Approximate values from a learned model for possibly hypothetical materials (not first-principles results)

crystal; symmetry; case; functional; remark; result
Li2AlHO2; P-3m1; H on Al's site, in the growth that favours it most; ML-r2SCAN with HSE06 band edges; further charges may be stable; formation energy with Fermi level in mid gap 3.45 eV
ZrSnO4; Cmmm; Al incorporated on the Sn sublattice (Al_Sn); an ML model of the study of a defect (r2SCAN, against HSE06's band edges, with one trapped carrier's self-interaction removed); further charges may be stable; defect's formation energy in mid-gap, under the growth that favours it 1.14 eV
Sb2Se3; P2/c; Se on the Sb site (Se_Sb), in the growth that favours it most; ML-r2SCAN+rVV10 with HSE06 band edges; further charges may be stable; formation energy with Fermi level in mid gap 0.73 eV
CdIn4P4S; Fm-3m; Li on Cd's site, in the growth that favours it most; ML-r2SCAN+rVV10 with HSE06 band edges; further charges may be stable; formation energy with Fermi level in mid gap 0.62 eV
ZnTiO3; R3c; H interstitial defect (H_i); an ML model of the study of a defect (r2SCAN, against HSE06's band edges, with one trapped carrier's self-interaction removed); further charges may be stable; defect's formation energy in mid-gap, under the growth that favours it 0.41 eV
Cd3BeSe4; P-43m; In incorporated on the Cd sublattice (In_Cd), in the growth that favours it most; ML-r2SCAN+rVV10 with HSE06 band edges; further charges may be stable; formation energy with Fermi level in mid gap -0.30 eV
Cs2Ni3S4; P6_3/mmc; Co incorporated on the Ni sublattice (Co_Ni), in the growth that favours it most; ML-r2SCAN+rVV10 with HSE06 band edges; further charges may be stable; formation energy with Fermi level in mid gap 0.66 eV
Rb2Te3; Pnma; O incorporated on the Te sublattice (O_Te), in the growth that favours it most; ML-r2SCAN+rVV10 with HSE06 band edges; further charges may be stable; formation energy with Fermi level in mid gap 1.19 eV
AgZnAuSiTe4; I-4; interstitial B; an ML model of the study of a defect (r2SCAN, against HSE06's band edges); further charges may be stable; defect's formation energy in mid-gap, under the growth that favours it 2.98 eV
MgBeS2; P-4m2; Cu on Be's site, in the growth that favours it most; ML-r2SCAN+rVV10 with HSE06 band edges; further charges may be stable; formation energy with Fermi level in mid gap 0.08 eV
GaP; P6_3mc; vacancy on the P sublattice (V_P), in the growth that favours it most; ML-r2SCAN+rVV10 with HSE06 band edges; further charges may be stable; formation energy with Fermi level in mid gap 2.75 eV
Ca3Zn3Te2O12; Ia-3d; Mg on Ca's site, in the growth that favours it most; ML-r2SCAN with HSE06 band edges; further charges may be stable; formation energy with Fermi level in mid gap 0.80 eV
Bi2S6O21; P-1; Sn incorporated on the Bi sublattice (Sn_Bi), in the growth that favours it most; ML-r2SCAN+rVV10 with HSE06 band edges; further charges may be stable; formation energy with Fermi level in mid gap 0.87 eV
YGaO3; R-3c; Zn on Ga's site, in the growth that favours it most; ML-r2SCAN with HSE06 band edges; further charges may be stable; formation energy with Fermi level in mid gap 0.05 eV
AgCd2BTe4; I-42m; Ag on the Cd site (Ag_Cd), in the growth that favours it most; ML-r2SCAN+rVV10 with HSE06 band edges; further charges may be stable; formation energy with Fermi level in mid gap -0.13 eV
Bi2Si2O7; P2_1/c; native Si interstitial (Si_i), in the growth that favours it most; ML-r2SCAN with HSE06 band edges; further charges may be stable; formation energy with Fermi level in mid gap 3.59 eV
KPt2S3; Ama2; Cl incorporated on the S sublattice (Cl_S), in the growth that favours it most; ML-r2SCAN with HSE06 band edges; further charges may be stable; formation energy with Fermi level in mid gap 1.96 eV
La2O3; P-3m1; Co incorporated on the La sublattice (Co_La), in the growth that favours it most; ML-r2SCAN with HSE06 band edges; further charges may be stable; formation energy with Fermi level in mid gap 1.34 eV
Ga7AsN8; Cm; Sn incorporated on the N sublattice (Sn_N), in the growth that favours it most; ML-r2SCAN with HSE06 band edges; further charges may be stable; formation energy with Fermi level in mid gap 5.72 eV
Cu2HgGeSeS3; Cm; Al incorporated on the Ge sublattice (Al_Ge), in the growth that favours it most; ML-r2SCAN with HSE06 band edges; further charges may be stable; formation energy with Fermi level in mid gap 0.67 eV
LaBiCu2O2S2; P4mm; vacancy on the Cu sublattice (V_Cu), in the growth that favours it most; ML-r2SCAN with HSE06 band edges; further charges may be stable; formation energy with Fermi level in mid gap 0.09 eV
C11H17NO3S; P-1; vacancy on the C sublattice (V_C), in the growth that favours it most; ML-r2SCAN+rVV10 with HSE06 band edges; further charges may be stable; formation energy with Fermi level in mid gap 0.55 eV
ordered LiIn0.5Al0.5Te2; I-4; Al on the In site (Al_In), in the growth that favours it most; ML-r2SCAN+rVV10 with HSE06 band edges; further charges may be stable; formation energy with Fermi level in mid gap -0.03 eV
LaV3O9; P2_1/m; N incorporated on the O sublattice (N_O); an ML model of the study of a defect (r2SCAN, against HSE06's band edges); further charges may be stable; defect's formation energy in mid-gap, under the growth that favours it 4.24 eV